A fitted model's guesses for possibly hypothetical materials (not calculations):

Crystal & Symmetry & Method & Estimated least direct gap [eV] \\
\hline
Cs₂WO(O₂)F₄ & Cc, no. 9 & ML-HSE & 5.00 \\
In₂AlN₃ & P4/mnc, no. 128 & ML-HSE & 1.69 \\
LiBi₃Se₅ & C2/m, no. 12 & ML-r²SCAN & 1.01 \\
RbGd(SO₄)₂ & P2/c, no. 13 & ML-HSE & 7.20 \\